Estimates, from a fitted model

Columns: ML-estimated forbidden gap [eV]; ML-estimated formation enthalpy [eV/at.]
Ge4 Mn2 O14 Sr3 = 2.65 -2.4
Li0.98Ag0.02LaSiS4 = 3.73 -1.7
As2 Ca1 O7 Zn1 = 4.71 -2.0
Cu3 O12 Sc4 Sr3 = 2.56 -2.9
PrSBr0.38Cl0.62 = 3.21 -2.5
Na2Se0.05S0.95 = 2.39 -1.3
AlAs3N3Br9 (Pmn21) = 2.80 -0.41
Na8N2Se = 1.48 -0.38
Ba3 K2 S4 (P2/c) = 3.49 -2.0
Ne0.95Ti0.05 = 14.07 -1.6
Cs1 K5 Te3 = 2.66 -1.2
K2Hg3S4 = 2.53 -0.68
TiO1.5S0.5 = 1.63 -2.8
Rb3K(MoO4)2 = 4.76 -2.2
Pb1.37Sn1.63O4 = 2.28 -1.6
Ge3 In1 Na1 Se8 = 2.22 -0.53
Rb0.96Na0.04AsO2 = 3.98 -1.7
Sb1.88S0.12AsSe2 = 0.79 -0.18
K2Sr0.85Ca0.15Ta2O7 = 3.83 -3.0
Cu1 Hg1 S3 Sc1 = 1.64 -1.0
Cu0.08Zn0.92F2 = 5.45 -2.6
Al3 As1 Te3 = 1.84 -0.63
Ag2In2Te3S = 1.15 -0.35
Rb0.15Ag0.85RhO2 = 1.52 -0.75
Na0.75K0.25N3 = 5.08 0.04
Nd0.5La1.5O3 = 5.01 -3.7
Ag2 Ba3 Ge2 Se8 = 1.90 -1.2
Al0.8Y0.2N = 4.48 -1.6
As2 Fe1 K1 O7 = 2.45 -1.7
Na2Al0.6In1.4GeSe6 = 2.53 -0.8
Ru0.4Rh0.6S1.96 = 0.79 -0.57
SrMn2O4 (I41/amd) = 2.15 -2.4